crystal; functional; remark; result
a-Fe50B24Si20C6; ML-r2SCAN; "a learned potential made the glass; the modulus is about 15% above a fully relaxed glass's"; Young's modulus 198 GPa
BiBe electrode on a-SiO2; ML-r2SCAN; a learned potential made the glass; unrelaxed work of separation 0.24 J/m²